Estimated by a model fitted to DFT

ML-estimated r²SCAN+rVV10 run on Fm-3m Al(111) on Pmc21 AlInN2(110) [wurtzite (10-10)] (remark: this method failed a lab check: work of separation) finished: ideal work of separation = 1.94 J/m^2
ML-estimated r²SCAN+rVV10 run on film of HfO2(010) (Pbca) on trigonal CaSb2O6(10-12) finished: ideal work of separation = 1.74 J/m^2
ML-estimated r²SCAN+rVV10 run on film of hexagonal Ti2InN(0001) on monoclinic CuAl(10-1) finished: ideal work of separation = 3.78 J/m^2
ML-estimated r²SCAN+rVV10 run on Mo-ended SrMoO3(001)/La(111) interface (remark: this method has passed no lab check, and failed one on pairs that react) finished: ideal work of separation = 2.63 J/m^2